Estimates, from a fitted model

For each compound: ML-estimated microhardness [GPa]; ML-estimated melting point [kelvin]; ML-estimated Young's modulus [GPa]
RuSn: 6.2 1800 177
CrFeNiAs: 5.2 1300 154
ZrZnMoO6: 7.3 1600 144
LaO6: 2.6 730 41.3
HfVP: 11 2500 285
YCoGeB6: 17 2100 314